Machine-learning estimates, not calculations

We ran ML-estimated r2SCAN+rVV10 on tetragonal Sn(100) on an orthorhombic Fe3Al2Si4(001) substrate and found that its work per unit area to separate the interface into two free surfaces is 2.22 J/m².
We ran ML-estimated r2SCAN+rVV10 on cubic Fe(110) on an orthorhombic HfSi(110) substrate and found that its work per unit area to separate the interface into two free surfaces is 3.46 J/m².
When Pm-3m LiTl(110) on P-3m1 Ho2O2Se(0001) is calculated with ML-estimated r2SCAN+rVV10 (remark: this method failed a lab check: work of separation), the work per unit area to separate the interface into two free surfaces is 0.85 J/m².
We ran ML-estimated r2SCAN+rVV10 on orthorhombic YGe(010) on a tetragonal CuInSe2(110) substrate (remark: this method failed a lab check: work of separation) and found that its work per unit area to separate the interface into two free surfaces is 1.57 J/m².
We ran ML-estimated r2SCAN+rVV10 on tetragonal Hf3Te2(001) on a cubic Cu3TaSe4(100) substrate (remark: this method failed a lab check: work of separation) and found that its work per unit area to separate the interface into two free surfaces is 0.51 J/m².
When cubic MgAg(110) on a hexagonal GaN(11-20) substrate is calculated with ML-estimated r2SCAN+rVV10 (remark: this method failed a lab check: work of separation), the work per unit area to separate the interface into two free surfaces is 1.93 J/m².
We ran ML-estimated r2SCAN+rVV10 on P63/mmc Ti2GaC(10-10) on Immm Nb3B4(001) and found that its work per unit area to separate the interface into two free surfaces is 4.17 J/m².
We ran ML-estimated r2SCAN+rVV10 on P21/m Ta2Se3(10-1) on Pm-3m Ca3SnO(110) (remark: this method failed a lab check: work of separation) and found that its work per unit area to separate the interface into two free surfaces is 0.91 J/m².
We ran ML-estimated r2SCAN+rVV10 on cubic PaIr3(100) on a monoclinic Al2O3(100) substrate (remark: this method failed a lab check: work of separation) and found that its work per unit area to separate the interface into two free surfaces is 0.97 J/m².
We ran ML-estimated r2SCAN+rVV10 on cubic Cr(100) on a hexagonal InN(10-10) substrate (remark: this method failed a lab check: work of separation) and found that its work per unit area to separate the interface into two free surfaces is 2.38 J/m².
When hexagonal Li3P(0001) on a tetragonal HfO2(101) substrate is calculated with ML-estimated r2SCAN+rVV10, the work per unit area to separate the interface into two free surfaces is 0.8 J/m².
When Pm-3m HoTl(110) on Fm-3m PbS(110) is calculated with ML-estimated r2SCAN+rVV10 (remark: this method failed a lab check: work of separation), the work per unit area to separate the interface into two free surfaces is 1.46 J/m².
We ran ML-estimated r2SCAN+rVV10 on TiSi2(001) (Cmcm) on a monoclinic InTaO4(11-1) substrate (remark: this method failed a lab check: work of separation) and found that its work per unit area to separate the interface into two free surfaces is 1.4 J/m².
We ran ML-estimated r2SCAN+rVV10 on orthorhombic BaCu4S3(010) on a monoclinic InNbO4(110) substrate and found that its work per unit area to separate the interface into two free surfaces is 1.01 J/m².
When monoclinic LaTaO4(100) on a cubic GaP(110) substrate is calculated with ML-estimated r2SCAN+rVV10, the work per unit area to separate the interface into two free surfaces is 0.91 J/m².
We ran ML-estimated r2SCAN+rVV10 on P-6m2 WC(10-10) on Amm2 BaTiO3(010) (remark: this method failed a lab check: work of separation) and found that its work per unit area to separate the interface into two free surfaces is 1.26 J/m².
When tetragonal In(001) on a tetragonal Nb3Si(100) substrate is calculated with ML-estimated r2SCAN+rVV10, the work per unit area to separate the interface into two free surfaces is 2.39 J/m².
When rhombohedral RbLuO2(0001) on a trigonal SnSe2(0001) substrate is calculated with ML-estimated r2SCAN+rVV10, the work per unit area to separate the interface into two free surfaces is 0.51 J/m².
When orthorhombic NiSi(001) on a rhombohedral RbTbSe2(10-11) substrate is calculated with ML-estimated r2SCAN+rVV10 (remark: this method failed a lab check: work of separation), the work per unit area to separate the interface into two free surfaces is 0.74 J/m².
When Fm-3m CdF2(111) on R-3m YOF(0001) is calculated with ML-estimated r2SCAN+rVV10, the work per unit area to separate the interface into two free surfaces is 1.32 J/m².
We ran ML-estimated r2SCAN+rVV10 on hexagonal WC(10-10) on a cubic VRh3(100) substrate and found that its work per unit area to separate the interface into two free surfaces is 5.65 J/m².
We ran ML-estimated r2SCAN+rVV10 on Cr(110) on HfO2(110) (polar orthorhombic hafnia structure) (remark: this method failed a lab check: a work of adhesion's change between two substrates) and found that its reversible work per unit area to separate the interface into two free surfaces is 2.32 J/m².
When tetragonal Gd2BiO2(001) on a cubic Mo3Si(100) substrate is calculated with ML-estimated r2SCAN+rVV10, the work per unit area to separate the interface into two free surfaces is 2.93 J/m².
We ran ML-estimated r2SCAN+rVV10 on Fm-3m TmN(100) on R-3m BaNiF6(11-20) and found that its work per unit area to separate the interface into two free surfaces is 1.9 J/m².